# ML estimates for known or invented materials (not simulated directly)

Task: estimate the ML-DFT-r2SCAN result for orthorhombic Ni$_3$Pd [Pmma].
Answer: interband ε2 (2 eV) 19.9

Q: What does ML-DFT (LDA) give for La2PbN [P4/nmm]?
A: The net magnetic moment is 0.000 μB/atom.